Estimates for ideal, clean interfaces

cubic FeNi<sub>3</sub>(111)/cubic ZnGa<sub>2</sub>O<sub>4</sub>(100) interface | ML-r²SCAN+rVV10 (remark: this method failed a lab check: work of separation) | interfacial work of separation 2.23 J/m^2
cubic Ir(111)/cubic ZrMo<sub>2</sub>(111) interface | ML-r²SCAN+rVV10 | interfacial work of separation 6.24 J/m^2
cubic VRh<sub>3</sub>(100)/tetragonal Cu<sub>2</sub>CdGeSe<sub>4</sub>(001) interface | ML-r²SCAN+rVV10 (remark: this method failed a lab check: work of separation) | interfacial work of separation 2.48 J/m^2
orthorhombic AuSn<sub>4</sub>(110)/cubic K<sub>2</sub>SiF<sub>6</sub>(111) interface | ML-r²SCAN+rVV10 (remark: this method failed a lab check: work of separation) | interfacial work of separation 0.19 J/m^2
tetragonal MoSi<sub>2</sub>(101)/TaN(10-10) (P-6m2) interface | ML-r²SCAN+rVV10 | interfacial work of separation 2.22 J/m^2
Fm-3m Rb2S(110) on P42/mnm SnO2(110) | ML-r²SCAN+rVV10 | interfacial work of separation 0.84 J/m^2
R-3c Ni3C(11-23) on F-43m GaN(110) | ML-r²SCAN+rVV10 (remark: this method failed a lab check: work of separation) | interfacial work of separation 2.74 J/m^2
Fm-3m Rb2Se(111) on R-3m B6O(01-12) | ML-r²SCAN+rVV10 | interfacial work of separation 0.76 J/m^2
NiAl(110) on Sb2O3(100) (valentinite structure) | ML-r²SCAN+rVV10 (remark: this method failed a lab check: a work of adhesion's change between two substrates) | interfacial work of separation 0.39 J/m^2
rhombohedral Ni<sub>3</sub>C(10-14)/monoclinic ZrMo<sub>2</sub>O<sub>8</sub>(001) interface | ML-r²SCAN+rVV10 (remark: this method failed a lab check: work of separation) | interfacial work of separation 1.66 J/m^2
Fm-3m Au(100) on R-3m Bi2GeTe4(0001) | ML-r²SCAN+rVV10 (remark: this method failed a lab check: work of separation) | interfacial work of separation 0.92 J/m^2
orthorhombic BaTiO<sub>3</sub>(100)/orthorhombic SiS<sub>2</sub>(110) interface | ML-r²SCAN+rVV10 | interfacial work of separation 0.38 J/m^2